Properties predicted by machine learning for materials that may not exist.

| compound | symmetry | case | method | result |
|---|---|---|---|---|
| triclinic Co13Au2 | #2 | - | ML-DFT (r2SCAN) | G 69 GPa |
| orthorhombic Na5MnO4 | #31 | (120) surface plane | ML-r2SCAN+U+rVV10 | ionization potential 2.21 eV |